At the ML-r2SCAN+U level, rhombohedral Mg2MnB2O6 (R-3m, #166) (at a temperature of 300 K) shows an isotopically pure lattice thermal conductivity of 9 W/(m K). According to ML-HSE06, cubic NiAg6Cl8 (Fm-3m, #225) has a predicted band gap of 2.8 eV. According to ML-HSE06 + spin-orbit coupling, the junction between AlAs1−xSbx (x = 0.6875) and AlxGa1−xSb (x = 0.875), pseudomorphic on InP(001) (remark: this method failed a lab check) has an electron barrier from the first layer into the second of 0.0 eV. According to ML-r2SCAN, a neutral F vacancy in PbLu2F8 (C2/m) (F-rich) has a defect formation energy of 6.1 eV. According to ML-r2SCAN+rVV10 with HSE06 band edges, Fm-3m SrSe(100) on Fm-3m HfO2(110) has a valence offset (film less substrate) of 1.9 eV. According to ML-r2SCAN, amorphous SiO2/HfO2 with an oxide layer of 50% Lu and 50% Pm (remark: a learned potential made the glass; this method failed a lab check; the HfO2 is largely crystalline) has a threshold shift of -0.40 V. According to ML-r2SCAN, a-Al-Si-La-O-N (cation ratio Al:Si:La = 54:39:7, N/(N+O) = 0.23) (remark: a learned potential made the glass) has a predicted gap with tail states of 3.4 eV. At the ML-r2SCAN level, LaB3O6 (P63) shows a hole mass of 2.9 m_e. At the ML-r2SCAN level, monoclinic Bi5LaO9 (Cm, #8) shows a mean electron mass of 0.7 electron masses. According to ML-r2SCAN+rVV10, monolayer ZrS3 on Zn(10-10) has a unrelaxed work of separation of 0.4 J/m². At the ML-r2SCAN+rVV10 level, monolayer ZrS3 on Ir(110) shows a unrelaxed work of separation of 3.4 J/m². According to ML-DD-RSH-CAM, O on Si's site in Ca3SiO (Imma) (remark: further charges may be stable) has a transition level above valence band (+1/0) of 0.3 eV. According to ML-HSE06 + spin-orbit coupling, the junction between InAs and InxGa1−xSb (x = 0.25), pseudomorphic on InP(001) (remark: this method failed a lab check) has an electron barrier from the first layer into the second of 0.9 eV. According to ML-r2SCAN, tetragonal Zr2Ti2Mg3CuO12 (P4/mmm, #123) has an energy of formation of -3.0 eV per atom. At the ML-r2SCAN level, trigonal Be2MnRb2Cl8 (P3_2, #145) shows a hole mass of 22 m_e. At the ML-r2SCAN level, Sn2Ta2O7 (C2/c) shows a static permittivity of 53. At the ML-r2SCAN level, K3HfN3 (P21/c) shows a predicted band gap of 2.0 eV. At the ML-r2SCAN+U level, monoclinic U2LaK6Cl12F6 (Cm, #8) shows a hole mass of 36 m_e. At the ML-r2SCAN with HSE06 band edges level, the Ni_{Mg} defect in monoclinic CaMgAsO4F (C2/c, #15) (at the chemical potential limit most favorable to the defect) (remark: further charges may be stable) shows a formation energy with Fermi level in mid gap of 0.3 eV. At the ML-r2SCAN level, ZrGa/ZrO2 (remark: a learned potential made the glass) shows a unrelaxed work of separation of 2.8 J/m². According to ML-r2SCAN+rVV10, CaF2(111) with a Ca3SnO(100) overlayer (remark: this method failed a lab check) has a work of separation of 0.6 J/m². At the ML-r2SCAN level, a-SiLiBiOx (Si:Li:Bi = 67:18:15) (remark: a learned potential made the glass) shows a static dielectric constant of 6.7. At the ML-r2SCAN+rVV10 level, the rhombohedral Sb4TeSn5 (0001) surface (R3m, #160) shows a surface energy of 0.3 J/m². According to ML-r2SCAN, the dilute limit of Al doping in hexagonal In (P6_3/mmc, #194) has a heat of solution from its element of 0.5 eV.